Predictions of a model fitted to DFT for known or invented materials

YIr2/BAs(110) Schottky junction
functional: ML-DFT (r2SCAN)
interface energy per unit area: 0.85 J/m²

NiGe/AlN(10-10) Schottky junction
functional: ML-DFT (r2SCAN)
interface energy per unit area: 2.28 J/m²

Mo3Si on AlGaN2(000-1)
functional: ML-DFT (r2SCAN)
interface energy per unit area: 1.69 J/m²

ScSi/β-Ga2O3(-201) Schottky junction
functional: ML-DFT (r2SCAN)
interface energy per unit area: -4.48 J/m²

CuGa2 on β-Ga2O3(001)
functional: ML-DFT (r2SCAN)
interface energy per unit area: 1.14 J/m²

Rh/SiGe(100) Schottky junction
functional: ML-DFT (r2SCAN)
interface energy per unit area: -3.16 J/m²

ZrGa2 on SiGe(001)
functional: ML-DFT (r2SCAN)
interface energy per unit area: 0.84 J/m²

TiS on ZnS(110)
functional: ML-DFT (r2SCAN)
interface energy per unit area: 0.52 J/m²

MoPt2Si3 on CdTe(001)
functional: ML-DFT (r2SCAN)
interface energy per unit area: 0.89 J/m²

TiSb/InGaAs2(001) Schottky junction
functional: ML-DFT (r2SCAN)
interface energy per unit area: 0.37 J/m²

TiCu on 4H-SiC(0001)
functional: ML-DFT (r2SCAN)
interface energy per unit area: 1.09 J/m²

NbGe2/GaAs(110) Schottky junction
functional: ML-DFT (r2SCAN)
interface energy per unit area: 1.12 J/m²

CuSe2/β-Ga2O3(100) Schottky junction
functional: ML-DFT (r2SCAN)
interface energy per unit area: 1.22 J/m²

ZrSi/AlN(000-1) Schottky junction
functional: ML-DFT (r2SCAN)
interface energy per unit area: 2.29 J/m²

Ni2In on AlSb(001)
functional: ML-DFT (r2SCAN)
interface energy per unit area: 0.14 J/m²

RhGa/3C-SiC(100) Schottky junction
functional: ML-DFT (r2SCAN)
interface energy per unit area: 1.03 J/m²

Y/AlAs(001) Schottky junction
functional: ML-DFT (r2SCAN)
interface energy per unit area: -2.30 J/m²

BaSi6 on InGaAs2(001)
functional: ML-DFT (r2SCAN)
interface energy per unit area: -0.72 J/m²

LaZn5/Si(111) Schottky junction
functional: ML-DFT (r2SCAN)
interface energy per unit area: 0.58 J/m²

Pt3Te4/Si(110) Schottky junction
functional: ML-DFT (r2SCAN)
interface energy per unit area: -0.02 J/m²

Ta5Si3/ZnTe(001) Schottky junction
functional: ML-DFT (r2SCAN)
interface energy per unit area: 1.51 J/m²

Co/O-terminated diamond(110) Schottky junction
functional: ML-DFT (r2SCAN)
interface energy per unit area: 2.17 J/m²

TiPt8/GaAs(100) Schottky junction
functional: ML-DFT (r2SCAN)
interface energy per unit area: 0.20 J/m²

TaV2 on InGaP2(001)
functional: ML-DFT (r2SCAN)
interface energy per unit area: -0.37 J/m²

YB12 on AlN(000-1)
functional: ML-DFT (r2SCAN)
interface energy per unit area: 1.93 J/m²

CuAl/InAlAs2(001) Schottky junction
functional: ML-DFT (r2SCAN)
interface energy per unit area: 0.99 J/m²

Ni3B/In2AsP(001) Schottky junction
functional: ML-DFT (r2SCAN)
interface energy per unit area: 0.85 J/m²

Hf2Ni/Cd2SeTe(001) Schottky junction
functional: ML-DFT (r2SCAN)
interface energy per unit area: -0.08 J/m²

TaSi2 on ZnO(10-10)
functional: ML-DFT (r2SCAN)
interface energy per unit area: 1.26 J/m²

RuZn3 on ZnO(10-10)
functional: ML-DFT (r2SCAN)
interface energy per unit area: 1.15 J/m²

α-FeSi2/In2AsP(110) Schottky junction
functional: ML-DFT (r2SCAN)
interface energy per unit area: 1.75 J/m²

Zn on In2AsP(110)
functional: ML-DFT (r2SCAN)
interface energy per unit area: 0.58 J/m²